Surrogate-model predictions

## La(111) on Zr-ended SrZrO3(101) (orthorhombic perovskite structure)
ML-r2SCAN+rVV10 results
remark: this method failed a lab check: a work of adhesion's change between two substrates
reversible work per unit area to separate the interface into two free surfaces: 1.7 J/m^2

## rhombohedral B6P (01-12) on top of trigonal SrMg2N2 (0001)
ML-r2SCAN+rVV10 results
work per unit area to separate the interface into two free surfaces: 1.9 J/m^2

## Im-3m K(110) on I-42d ZnSnAs2(110)
ML-r2SCAN+rVV10 results
remark: this method failed a lab check: work of separation
work per unit area to separate the interface into two free surfaces: 1.3 J/m^2

## orthorhombic SrGa2Te4 (010) on top of trigonal CaIr2P2 (0001)
ML-r2SCAN+rVV10 results
work per unit area to separate the interface into two free surfaces: 1.1 J/m^2

## orthorhombic Fe3Al2Si4 (021) on top of cubic Co2MnSi (111)
ML-r2SCAN+rVV10 results
work per unit area to separate the interface into two free surfaces: 4.4 J/m^2

## tetragonal Ba2Nb5O9 (001) on top of rhombohedral PdCoO2 (01-12)
ML-r2SCAN+rVV10 results
work per unit area to separate the interface into two free surfaces: 1.8 J/m^2

## R-3m NaLuS2(10-14) on Pnma MoO3(100)
ML-r2SCAN+rVV10 results
work per unit area to separate the interface into two free surfaces: 0.7 J/m^2

## TiSi2-type RuAl2 (101) on top of rhombohedral InF3 (10-14)
ML-r2SCAN+rVV10 results
work per unit area to separate the interface into two free surfaces: 2.2 J/m^2